ML estimates for possibly hypothetical materials

We ran ML-DFT-r2SCAN on tetragonal Al2CoIr2RhTi2 [P-4m2, No. 115] and found that its highest spin moment in any atom-centred sphere is 1.52 μB.
We ran ML-DFT-r2SCAN on rhombohedral P2Ru2VW [R-3, No. 148] and found that its highest spin moment in any atom-centred sphere is 1.05 μB.
We ran ML-r2SCAN+rVV10 on triclinic Cu3Ge14H22O16S2 [P-1, No. 2] and found that its highest spin moment in any atom-centred sphere is 0.56 μB.
We ran ML-r2SCAN+rVV10 on C14H22Mn3O16S2 [P-1] and found that its highest spin moment in any atom-centred sphere is 4.28 μB.